- C24H16Br4Cu2FeP8 (P-1): ML-r²SCAN+rVV10 bulk modulus 17.7 GPa
- tetragonal Zr$_{2}$Nb$_{3}$Al$_{3}$Fe$_{7}$CoAu$_{2}$ (P4/mmm): ML-DFT (r2SCAN) predicted band gap 0.00 eV
- bilayer TaSe2Cl2: ML-r²SCAN+rVV10 (remark: this method failed a lab check) work of separation 0.234 J/m²
- orthorhombic Hf$_{3}$GeO$_{8}$ (C222): ML-hybrid DFT (HSE06) (remark: without LO-TO splitting) top optical phonon 803 cm⁻¹
- amorphous Zn54Ti46 oxide: ML-DFT (r2SCAN) (remark: a learned potential made the glass) static dielectric constant 21.7
- tetragonal potassium osmate(VI) (K$_{2}$OsO$_{4}$) (I4/mmm), pair of Os_K and K_Os antisite defects, charge: 0: ML-DFT (r2SCAN) energy to exchange two nearby atoms 5.65 eV
- 1L-ZrS$_{2}$ contacted by As(0001): ML-r²SCAN+rVV10 unrelaxed work of separation 0.31 J/m²
- BaHf$_{x}$Ti$_{1-x}$O$_{3}$ (x = 0.5)/LaGa$_{x}$In$_{1-x}$O$_{3}$ (x = 0.5) heterostructure on a (001) BiInO$_{3}$ substrate: an ML model of a dielectric-dependent hybrid + SOC (remark: this method failed a lab check) hole barrier from the first layer into the second 0.03 eV
- orthorhombic Mn$_{9}$Be$_{4}$Fe$_{3}$B$_{2}$ (Fmm2): ML-DFT (r2SCAN) predicted band gap 0.00 eV
- LaScO$_{3}$/LaAl$_{x}$Sc$_{1-x}$O$_{3}$ (x = 0.5) heterostructure on a (001) Ca$_{0.5}$Pb$_{0.5}$Sn$_{0.5}$Ti$_{0.5}$O$_{3}$ substrate: an ML model of a dielectric-dependent hybrid + SOC (remark: this method failed a lab check) hole barrier from the first layer into the second 0.07 eV
- Ca2Pt2Ag (Immm), (112) surface: an ML model of the study of adsorption in HSE06+D4 (starting from r²SCAN's structures) adsorption energy of O by HSE06+D4 -0.09 eV
- monoclinic IrSiS (P2$_{1}$/c), F at the S position, at the chemical potential limit most favorable to the defect: ML-r²SCAN with HSE06 band edges (remark: further charges may be stable) formation energy with Fermi level in mid gap 2.33 eV